Surrogate-model predictions (not calculations)

Calculations on Ga3Si15Ag18Os4Ru2 (Cmmm) with ML-r2SCAN meta-GGA yield an estimated band gap of 0.00 eV.
Calculations on Al4In3Sn2Pd13 intermetallic (Cmcm) with ML-r2SCAN meta-GGA yield an estimated band gap of 0.00 eV.
Calculations on Y6Cu2Ge12Pt2Au (P-4m2) with ML-r2SCAN meta-GGA yield an estimated band gap of 0.00 eV.
With ML-r2SCAN meta-GGA, we obtain for the zirconium gallium carbide Zr9Ga2C6 (P-31m) an estimated band gap of 0.00 eV.
Calculations on CoNb8O9 (Pmmm) with ML-r2SCAN meta-GGA yield an estimated band gap of 0.00 eV.
With ML-r2SCAN0, we obtain for the calcium strontium zinc oxide Ca24Sr11ZnO36 (Pm) an estimated band gap of 6.33 eV.
Calculations on sodium plumbite (C2/c) with ML-r2SCAN meta-GGA yield an estimated band gap of 2.23 eV.
With ML-r2SCAN+rVV10, we obtain for Sr4Ca3In2P10 (R-3m) an estimated band gap of 0.80 eV.
With ML-r2SCAN meta-GGA, we obtain for the yttrium platinum antimonide Y2PtSb2 (R3m) an estimated band gap of 0.00 eV.
Calculations on Be3ZnLi2B2O8 (P-4) with ML-r2SCAN+U yield an estimated band gap of 6.27 eV.
Calculations on Ta2Be3Ge (P63/mmc) with ML-r2SCAN meta-GGA yield an estimated band gap of 0.00 eV.
With ML-r2SCAN meta-GGA, we obtain for NbPd3 intermetallic (Pmmn) an estimated band gap of 0.00 eV.